Machine-learning estimates, not calculations

Q: What does estimated r2SCAN+rVV10 give for I4/mmm Pt2Si(100) on R-3m PdCoO2(01-15)?
A: The work of separation is 2.4 J/m².

Task: estimate the estimated r2SCAN+rVV10 result for tetragonal InGaSb2(100) [zincblende (110)] on top of half-Heusler YPtSb(100).
Answer: work of separation 1.1 J/m²

Q: What does estimated r2SCAN+rVV10 give for Cmcm ZrTe5(010) on Fm-3m Na2Se(111) (remark: this method failed a lab check: work of separation)?
A: The work of separation is 0.2 J/m².

Task: estimate the estimated r2SCAN+rVV10 result for tetragonal Ca4Sb2O(001) on top of tetragonal CdZnTe2(100) [zincblende (110)].
Answer: work of separation 0.4 J/m²

Q: What does estimated r2SCAN+rVV10 give for orthorhombic BaPdS2(010) on top of rhombohedral KErTe2(10-11)?
A: The work of separation is 0.4 J/m².

Q: What does estimated r2SCAN+rVV10 give for hexagonal Pd2Si(11-21) on top of hexagonal WS2(0001) (remark: this method failed a lab check: work of separation)?
A: The work of separation is 0.6 J/m².

Task: estimate the estimated r2SCAN+rVV10 result for cubic CdSe(110) on top of tetragonal K2HgO2(110).
Answer: work of separation 0.4 J/m²

Q: What does estimated r2SCAN+rVV10 give for orthorhombic ScSi(010) on top of orthorhombic ZrPtGe(100)?
A: The work of separation is 3.1 J/m².